Approximate values from a learned model for materials that may not exist (not simulated directly)

We ran ML-r2SCAN+rVV10 with HSE06 band edges on osmium(0001)/scandium oxide (110) and found that its n-SBH is 2.4 eV.
We ran ML-r2SCAN+rVV10 with HSE06 band edges on Cu(111) on Zr-ended SrZrO3(010) (orthorhombic perovskite structure) and found that its n-SBH is 2.1 eV.